Machine-learning estimates for known or invented materials (not calculations).

ML-r²SCAN+rVV10 with HSE06 band edges run on fcc Co(100) on an AlSb(100) substrate (remark: this method failed a lab check) finished: electron barrier = 1.2 eV
ML-r²SCAN+rVV10 with HSE06 band edges run on Pm-3m YMg(100) on R-3m YOF(0001) (remark: this method failed a lab check) finished: electron barrier = 1.1 eV
ML-r²SCAN+rVV10 with HSE06 band edges run on WSi2(001) on a Ca2Si(011) substrate, fit 2 (remark: this method failed a lab check) finished: electron barrier = 0.5 eV
ML-r²SCAN+rVV10 with HSE06 band edges run on HoHg(110) on a Si(110) substrate (remark: this method failed a lab check; 4f levels left out) finished: electron barrier = 0.5 eV
ML-r²SCAN+rVV10 with HSE06 band edges run on P63/mmc Zn(0001) on I41/amd ThCl4(101) (remark: this method failed a lab check) finished: electron barrier = 1.0 eV
ML-r²SCAN+rVV10 with HSE06 band edges run on W5Si3(110) on a B6As(10-11) substrate, fit 2 (remark: this method failed a lab check) finished: electron barrier = 1.5 eV
ML-r²SCAN+rVV10 with HSE06 band edges run on Nb5Se4(110) on a CuAlSe2(101) substrate (remark: this method failed a lab check) finished: electron barrier = 1.1 eV
ML-r²SCAN+rVV10 with HSE06 band edges run on Pt3Te4(0001) on a SrZnO2(001) substrate (remark: this method failed a lab check) finished: electron barrier = 1.8 eV
ML-r²SCAN+rVV10 with HSE06 band edges run on cubic TaN(100) on a PbBrF(001) substrate (remark: this method failed a lab check) finished: electron barrier = -0.2 eV
ML-r²SCAN+rVV10 with HSE06 band edges run on ZrW2(110) on a PdSe(001) substrate (remark: this method failed a lab check) finished: electron barrier = 0.2 eV
ML-r²SCAN+rVV10 with HSE06 band edges run on MoC(10-10) on an InSb(110) substrate (remark: this method failed a lab check) finished: electron barrier = -0.4 eV
ML-r²SCAN+rVV10 with HSE06 band edges run on PtGe2(110) on a PrSF(001) substrate (remark: this method failed a lab check; 4f levels left out) finished: electron barrier = -0.1 eV